1. Ag₃Ta electrode on a-Al₂O₃: ML-r2SCAN (remark: a learned potential made the glass) unrelaxed work of separation 0.67 J/m²
2. crystalline W₃Al electrode on a-ZrO₂: ML-r2SCAN (remark: a learned potential made the glass) unrelaxed work of separation 3.10 J/m²